Surrogate-model predictions

ML-estimated r²SCAN+rVV10 gives Ba(110) on Ta2B(101) (CuAl2 structure) (remark: this method has passed no lab check, and failed one on pairs that react) an interfacial cleavage energy of 1.9 J m⁻².
ML-estimated r²SCAN+rVV10 gives a tetragonal MnIr(110)/delafossite CuCrO2(1-102) stack (remark: this method failed a lab check: work of separation) a work of separation (WoS) of 2 J m⁻².
ML-estimated r²SCAN+rVV10 predicts that a tetragonal MnIr(110)/half-Heusler LiAlSi(100) stack (remark: this method failed a lab check: work of separation) has a work of separation (WoS) of 3.4 J m⁻².
ML-estimated r²SCAN+rVV10 gives Rh(111) on TiSi2(111) (C54 structure) (remark: this method has passed no lab check, and failed one on pairs that react) an interfacial cleavage energy of 4.5 J m⁻².
ML-estimated r²SCAN+rVV10 predicts that P-4m2 CdZnTe2(100) [zincblende (110)] on Pnma YScO3(100) has a work of separation (WoS) of 0.5 J m⁻².
ML-estimated r²SCAN+rVV10 predicts that a tetragonal Nb5Te4(100)/cubic Ti2C(110) stack has a work of separation (WoS) of 2.3 J m⁻².
ML-estimated r²SCAN+rVV10 predicts that a rhombohedral Ga2O3(0001)/trigonal ZrS2(0001) stack has a work of separation (WoS) of 0.4 J m⁻².
ML-estimated r²SCAN+rVV10 predicts that the La(001)/TaN-terminated TaN(11−21) (ε-TaN structure) interface (remark: this method has passed no lab check, and failed one on pairs that react) has an interfacial cleavage energy of 2.9 J m⁻².
ML-estimated r²SCAN+rVV10 gives Fd-3m YPt2(100) on Cmc21 Rb2Se3(010) (remark: this method failed a lab check: work of separation) a work of separation (WoS) of 1.5 J m⁻².
ML-estimated r²SCAN+rVV10 predicts that P63/mmc Mg(0001) on Pnnm CrB4(001) has a work of separation (WoS) of 2.4 J m⁻².
ML-estimated r²SCAN+rVV10 predicts that P6/mmm ZrB2(0001) on I4/mcm CuAl2(110) has a work of separation (WoS) of 3.7 J m⁻².
ML-estimated r²SCAN+rVV10 predicts that a cubic CoSi2(111)/cubic GaP(111)B stack (remark: this method failed a lab check: work of separation) has a work of separation (WoS) of 1.8 J m⁻².
ML-estimated r²SCAN+rVV10 gives an orthorhombic Sc2Se3(001)/half-Heusler LiZnP(110) stack a work of separation (WoS) of 1.1 J m⁻².
ML-estimated r²SCAN+rVV10 predicts that a cubic V3Si(110)/cubic Laves phase ScNi2(100) stack has a work of separation (WoS) of 4.6 J m⁻².
ML-estimated r²SCAN+rVV10 predicts that a rhombohedral KSmS2(0001)/hexagonal WS2(0001) stack has a work of separation (WoS) of 0.2 J m⁻².
ML-estimated r²SCAN+rVV10 predicts that Fd-3m ZrMo2(110) on R-3m Sb(0001) has a work of separation (WoS) of 2.5 J m⁻².
ML-estimated r²SCAN+rVV10 gives a trigonal ZrTe2(0001)/hexagonal BaAgP(0001) stack (remark: this method failed a lab check: work of separation) a work of separation (WoS) of 0.7 J m⁻².
ML-estimated r²SCAN+rVV10 gives a cubic MgAu(100)/B20 PdGa(110) stack a work of separation (WoS) of 2.6 J m⁻².
ML-estimated r²SCAN+rVV10 predicts that an orthorhombic VB(010)/rhombohedral Ba2NF(01-12) stack (remark: this method failed a lab check: work of separation) has a work of separation (WoS) of 0.6 J m⁻².
ML-estimated r²SCAN+rVV10 gives a tetragonal CaMoO4(001)/monoclinic HfSe3(101) stack a work of separation (WoS) of 0.4 J m⁻².
ML-estimated r²SCAN+rVV10 gives an orthorhombic LaRh(010)/B2 TiRe(111) stack a work of separation (WoS) of 2.8 J m⁻².
ML-estimated r²SCAN+rVV10 gives P63/mmc Ti3Al(0001) on P63/mmc Cd(0001) a work of separation (WoS) of 2.5 J m⁻².
ML-estimated r²SCAN+rVV10 predicts that the La(111)/CaO(110) (rock salt type) interface (remark: this method failed a lab check: a work of adhesion's change between two substrates) has an interfacial cleavage energy of 1.7 J m⁻².
ML-estimated r²SCAN+rVV10 gives a cubic Ir(111)/cubic LaSn3(100) stack a work of separation (WoS) of 3.4 J m⁻².